Estimates for ideal, clean interfaces

Calculations on a tetragonal LaCuOSe(102)/tetragonal BaTiO3(100) stack with ML-estimated r2SCAN+rVV10 yield an interfacial work of separation of 1.5 J/m^2. With ML-estimated r2SCAN+rVV10, we obtain for a chalcopyrite CaGeN2(100)/tetragonal BaWO4(101) stack an interfacial work of separation of 0.94 J/m^2. With ML-estimated r2SCAN+rVV10, we obtain for a hexagonal Hf5Si3(0001)/L12 HfIr3(100) stack an interfacial work of separation of 5.43 J/m^2. With ML-estimated r2SCAN+rVV10, we obtain for a cubic AlP(110)/tetragonal PbF4(001) stack an interfacial work of separation of 2.77 J/m^2. With ML-estimated r2SCAN+rVV10, we obtain for a rhombohedral Bi(01-15)/orthorhombic BaPd(010) stack an interfacial work of separation of 1.07 J/m^2. With ML-estimated r2SCAN+rVV10, we obtain for a MAX-phase Ti2GaN(10-10)/marcasite-type OsSb2(010) stack (remark: this method failed a lab check: work of separation) an interfacial work of separation of 1.62 J/m^2. Calculations on I4/mcm Mo5Si3(110) on I-42m Cu2HgSiTe4(110) with ML-estimated r2SCAN+rVV10 (remark: this method failed a lab check: work of separation) yield an interfacial work of separation of 2.41 J/m^2. With ML-estimated r2SCAN+rVV10, we obtain for P63mc MoN(11-20) on P63mc GaN(11-20) (remark: this method failed a lab check: work of separation) an interfacial work of separation of 2.6 J/m^2.